A fitted model's guesses for possibly hypothetical materials (not first-principles results)

Calculations on a nitrogen substitutional on selenium in Mg5SSe4 (space group Immm, No. 71) with ML-HSE06 hybrid DFT (remark: further charges may be stable) yield a transition level above valence band (+1/0) of 0.10 eV.
With ML-r²SCAN with HSE06 band edges, we obtain for C on N's site in ScGa3N4 (space group Cm) (remark: further charges may be stable) a transition level above valence band (+1/0) of 0.59 eV.
Calculations on a sulfur substitutional on oxygen in B2O3 (space group Cmc21, No. 36) with ML-HSE06 hybrid DFT (remark: further charges may be stable) yield a transition level above valence band (+1/0) of 2.29 eV.
Calculations on a gallium substitutional on germanium in GeO2 (space group P21/c, No. 14) with ML-HSE06 hybrid DFT (remark: further charges may be stable) yield a transition level above valence band (+1/0) of 0.22 eV.
With ML-DD-RSH-CAM, we obtain for Se vacancy in BeSe (space group Fm-3m) (remark: further charges may be stable) a transition level above valence band (+1/0) of 1.67 eV.
Calculations on Sb on Bi's site in Bi2Al4O9 (space group Pbam) with ML-HSE06 hybrid DFT (remark: further charges may be stable) yield a transition level above valence band (+1/0) of 0.92 eV.
With ML-r²SCAN with HSE06 band edges, we obtain for a phosphorus vacancy in BeP2Si (space group I-42d, No. 122) (remark: further charges may be stable) a transition level above valence band (+1/0) of 1.05 eV.
Calculations on a magnesium substitutional on lithium in cation-ordered rock-salt Li3NbO4 with ML-HSE06 hybrid DFT (remark: further charges may be stable) yield a transition level above valence band (+1/0) of 4.55 eV.